ML-DFT-r2SCAN gives yttrium silver germanide (Y3Ag2Ge4) in C2/m, No. 12 a modulus of rigidity (G) of 46.3 GPa. ML-r2SCAN+rVV10 gives Rb4ZrTiSi6O18 in Fmm2, No. 42 a modulus of rigidity (G) of 38.5 GPa. ML-DFT-r2SCAN gives TmGeH in Cmcm, No. 63 a modulus of rigidity (G) of 58 GPa. ML-r2SCAN+rVV10 predicts that cesium platinum chloride (Cs2PtCl4) in P4/mmm, No. 123 has a modulus of rigidity (G) of 6.7 GPa. ML-r2SCAN+rVV10 predicts that Li2Ga7HgAs2Au2 in C222, No. 21 has a modulus of rigidity (G) of 29.1 GPa. ML-DFT-PBEsol gives Ho2W2C3 in R3m a modulus of rigidity (G) of 116 GPa. ML-DFT-r2SCAN predicts that Rb8HfTiSn2As8 in I222, No. 23 has a modulus of rigidity (G) of 9.2 GPa. ML-DFT-r2SCAN predicts that scandium indium oxide (ScIn31O32) in P4_1, No. 76 has a modulus of rigidity (G) of 26.7 GPa. ML-r2SCAN+rVV10 gives Zn2AlPN4 in I-4, No. 82 a modulus of rigidity (G) of 119 GPa. ML-DFT-r2SCAN gives GaSiSe in R-3m, No. 166 a modulus of rigidity (G) of 20.7 GPa. ML-DFT-r2SCAN gives ordered FeSb0.5P0.5 in Pmmn, No. 59 a modulus of rigidity (G) of 62 GPa. ML-DFT-r2SCAN predicts that Ti4VB6 in Cmmm has a modulus of rigidity (G) of 223 GPa.